amorphous Ga-Zn-In-O (cation ratio Ga:Zn:In = 47:28:25) by ML-r2SCAN+rVV10 (remark: a learned potential made the glass) => gravimetric density 5.8 g/cm3
amorphous TaZnOx (Ta:Zn = 69:31) by ML-r2SCAN+rVV10 (remark: a learned potential made the glass) => gravimetric density 7.4 g/cm3
amorphous InHfSnOx (In:Hf:Sn = 55:35:10) by ML-r2SCAN+rVV10 (remark: a learned potential made the glass) => gravimetric density 7.8 g/cm3
amorphous Al51Ge26As23 oxide by ML-r2SCAN+rVV10 (remark: a learned potential made the glass) => gravimetric density 3.8 g/cm3
amorphous SnSiInOx (Sn:Si:In = 51:32:17) by ML-r2SCAN+rVV10 (remark: a learned potential made the glass) => gravimetric density 5.2 g/cm3
amorphous Mg–Zn–Sb–S (61 at.% Mg, 9 at.% Zn, 20 at.% Sb and 10 at.% S) by ML-r2SCAN+rVV10 (remark: a learned potential made the glass) => gravimetric density 3.3 g/cm3
amorphous Si45Fe27Al24B4 oxide by ML-r2SCAN+rVV10 (remark: a learned potential made the glass) => gravimetric density 2.9 g/cm3
amorphous Nb67Ga28Ti5 oxide by ML-r2SCAN+rVV10 (remark: a learned potential made the glass) => gravimetric density 4.4 g/cm3
amorphous Hf-Te-O-N (cation ratio Hf:Te = 65:35, N/(N+O) = 0.32) by ML-r2SCAN+rVV10 (remark: a learned potential made the glass) => gravimetric density 8.1 g/cm3
amorphous Si-Al-Ca-O-N (cation ratio Si:Al:Ca = 64:27:9, N/(N+O) = 0.64) by ML-r2SCAN+rVV10 (remark: a learned potential made the glass) => gravimetric density 2.9 g/cm3
amorphous LaNbBOx (La:Nb:B = 57:39:4) by ML-r2SCAN+rVV10 (remark: a learned potential made the glass) => gravimetric density 5.6 g/cm3
amorphous aluminum germanium oxide (Ge/(Al+Ge) = 0.14) by ML-r2SCAN+rVV10 (remark: a learned potential made the glass) => gravimetric density 3.5 g/cm3
amorphous Nb–Si–As (28 at.% Nb, 34 at.% Si and 38 at.% As) by ML-r2SCAN+rVV10 (remark: a learned potential made the glass) => gravimetric density 5.6 g/cm3
amorphous silicon strontium oxide (Sr/(Si+Sr) = 0.04) by ML-r2SCAN+rVV10 (remark: a learned potential made the glass) => gravimetric density 2.3 g/cm3
amorphous Ge–Sb–Te (5 at.% Ge, 5 at.% Sb and 90 at.% Te) by ML-r2SCAN+rVV10 (remark: a learned potential made the glass) => gravimetric density 5.7 g/cm3
amorphous Si-Y-Al-O-N (cation ratio Si:Y:Al = 80:13:7, N/(N+O) = 0.69) by ML-r2SCAN+rVV10 (remark: a learned potential made the glass) => gravimetric density 3.3 g/cm3
amorphous Hf-Zr-Sr-O-N (cation ratio Hf:Zr:Sr = 38:35:27, N/(N+O) = 0.07) by ML-r2SCAN+rVV10 (remark: a learned potential made the glass) => gravimetric density 6.6 g/cm3
amorphous Ge–Te–Se–S (52 at.% Ge, 20 at.% Te, 10 at.% Se and 18 at.% S) by ML-r2SCAN+rVV10 (remark: a learned potential made the glass) => gravimetric density 4.8 g/cm3
amorphous Co53Ta27Al20 oxide by ML-r2SCAN+rVV10 (remark: a learned potential made the glass) => gravimetric density 6.1 g/cm3
amorphous Ge–Te–Se (25 at.% Ge, 44 at.% Te and 31 at.% Se) by ML-r2SCAN+rVV10 (remark: a learned potential made the glass) => gravimetric density 4.9 g/cm3
amorphous lead silicon oxide (Si/(Pb+Si) = 0.2) by ML-r2SCAN+rVV10 (remark: a learned potential made the glass) => gravimetric density 7.4 g/cm3
amorphous Si52Hf26Zr22 oxide by ML-r2SCAN+rVV10 (remark: a learned potential made the glass) => gravimetric density 4.6 g/cm3
amorphous SnZnGaTaOx (Sn:Zn:Ga:Ta = 73:11:8:8) by ML-r2SCAN+rVV10 (remark: a learned potential made the glass) => gravimetric density 6.6 g/cm3
amorphous Si50B29P16Zn5 oxide by ML-r2SCAN+rVV10 (remark: a learned potential made the glass) => gravimetric density 2.3 g/cm3